Machine-learning estimates, not calculations

Q: What does surrogate HSE06 give for the nearest-neighbour pair of one N atom in an interstitial position and a single Na interstitial in monoclinic HfO2?
A: The binding energy associated with N_i(+1) + Na_i(+1) → N_i–Na_i(+2) is 0.02 eV.